Task: estimate the ML-r2SCAN meta-GGA result for Er3Si5 on H-terminated diamond(111).
Answer: specific interfacial energy 0.19 J/m^2

Task: estimate the ML-r2SCAN meta-GGA result for PdIn on AlSb(110).
Answer: specific interfacial energy 0.46 J/m^2

Task: estimate the ML-r2SCAN meta-GGA result for VPt2 deposited on AlAs(110).
Answer: specific interfacial energy 0.58 J/m^2

Q: What does ML-r2SCAN meta-GGA give for NbSn2 deposited on Si(110), with interfacial Pt?
A: The specific interfacial energy is 0.43 J/m^2.

Task: estimate the ML-r2SCAN meta-GGA result for HfPd3 deposited on 6H-SiC(000-1).
Answer: specific interfacial energy 1.65 J/m^2

Task: estimate the ML-r2SCAN meta-GGA result for Ca3Au deposited on GaSb(100).
Answer: specific interfacial energy -1.51 J/m^2

Task: estimate the ML-r2SCAN meta-GGA result for Sn deposited on BP(110).
Answer: specific interfacial energy 1.40 J/m^2

Task: estimate the ML-r2SCAN meta-GGA result for NbSi2 deposited on c-BN(110).
Answer: specific interfacial energy 3.98 J/m^2

Q: What does ML-r2SCAN meta-GGA give for Ni deposited on 3C-SiC(100)?
A: The specific interfacial energy is 1.28 J/m^2.

Task: estimate the ML-r2SCAN meta-GGA result for VIr deposited on diamond(100).
Answer: specific interfacial energy 4.04 J/m^2

Q: What does ML-r2SCAN meta-GGA give for HfSi2 deposited on diamond(111)?
A: The specific interfacial energy is 2.68 J/m^2.

Q: What does ML-r2SCAN meta-GGA give for In deposited on Ga2AsP(001)?
A: The specific interfacial energy is 0.39 J/m^2.

Q: What does ML-r2SCAN meta-GGA give for TaN on BAs(001)?
A: The specific interfacial energy is -0.72 J/m^2.

Q: What does ML-r2SCAN meta-GGA give for Ni3Sb deposited on H-terminated diamond(111)?
A: The specific interfacial energy is -0.14 J/m^2.

Task: estimate the ML-r2SCAN meta-GGA result for Zr3In on SiGe(110).
Answer: specific interfacial energy -0.45 J/m^2

Q: What does ML-r2SCAN meta-GGA give for ScB12 deposited on AlGaN2(0001)?
A: The specific interfacial energy is 0.17 J/m^2.

Q: What does ML-r2SCAN meta-GGA give for CaSi deposited on AlGaN2(000-1)?
A: The specific interfacial energy is 0.94 J/m^2.

Task: estimate the ML-r2SCAN meta-GGA result for Hf2Ni deposited on Si(111), with interfacial C.
Answer: specific interfacial energy -0.19 J/m^2

Task: estimate the ML-r2SCAN meta-GGA result for Gd5Si3 deposited on c-BN(001).
Answer: specific interfacial energy 2.96 J/m^2

Task: estimate the ML-r2SCAN meta-GGA result for MoB deposited on diamond(100).
Answer: specific interfacial energy 4.64 J/m^2

Task: estimate the ML-r2SCAN meta-GGA result for Cr3Ga deposited on InAlAs2(001).
Answer: specific interfacial energy 1.57 J/m^2

Task: estimate the ML-r2SCAN meta-GGA result for PdCoO2 on ZnS(001).
Answer: specific interfacial energy -0.93 J/m^2

Q: What does ML-r2SCAN meta-GGA give for ScIn3 deposited on In2AsP(001)?
A: The specific interfacial energy is 0.19 J/m^2.

Task: estimate the ML-r2SCAN meta-GGA result for AuGa2 on AlP(110).
Answer: specific interfacial energy 0.89 J/m^2

Task: estimate the ML-r2SCAN meta-GGA result for PdBi2 deposited on Si(110).
Answer: specific interfacial energy 0.53 J/m^2

Q: What does ML-r2SCAN meta-GGA give for Rh2Sb on Si(110), with segregated S?
A: The specific interfacial energy is -0.92 J/m^2.

Task: estimate the ML-r2SCAN meta-GGA result for TiRu on c-BN(001).
Answer: specific interfacial energy 3.55 J/m^2

Q: What does ML-r2SCAN meta-GGA give for NbSn2 deposited on diamond(100)?
A: The specific interfacial energy is 4.30 J/m^2.

Q: What does ML-r2SCAN meta-GGA give for ZrSi2 deposited on InP(110)?
A: The specific interfacial energy is 0.26 J/m^2.

Task: estimate the ML-r2SCAN meta-GGA result for HfPt3 deposited on BAs(001).
Answer: specific interfacial energy 1.28 J/m^2

Task: estimate the ML-r2SCAN meta-GGA result for Nb2AlC deposited on Ge(100).
Answer: specific interfacial energy 0.61 J/m^2

Q: What does ML-r2SCAN meta-GGA give for ScPt deposited on β-Ga2O3(001)?
A: The specific interfacial energy is -2.64 J/m^2.